Crystal & Functional & Remark & Schottky barrier to the conduction band [eV] \\
\hline
film of hexagonal Hf(10-11) on orthorhombic NaAlF4(010) & ML-r2SCAN+rVV10 with HSE06 band edges & this method failed a lab check & 1.70 \\